Machine-learning estimates, not calculations

A nearest-neighbor Ta(Hf)–C(i) pair in monoclinic hafnium dioxide was studied in estimated hybrid DFT (HSE06), where its binding energy Eb (Ta(Hf)⁻¹ + C(i)⁻² ⇌ (Ta(Hf)–C(i))⁻³, > 0 is attractive) equals 0.58 eV.

Interstitial N next to interstitial Ni in diamond cubic Si (Fd-3m) was studied in ML-hybrid DFT (HSE06), where its binding energy Eb (p-type limit, EF = Ev, > 0 is attractive) equals 0.76 eV.

Within estimated hybrid DFT (HSE06), a nearest-neighbor N(Si)–P(C) pair in 4H-carborundum is found to have a binding energy Eb (N(Si)⁺¹ + P(C)⁺¹ ⇌ (N(Si)–P(C))⁺², > 0 is attractive) of 0.48 eV.

Within surrogate hybrid DFT (HSE06), a nearest-neighbor N(Ga)–H(i) pair in hexagonal gallium(III) nitride is found to have a binding energy Eb (N(Ga)⁻¹ + H(i)⁺¹ ⇌ (N(Ga)–H(i))⁰, > 0 is attractive) of 3.14 eV.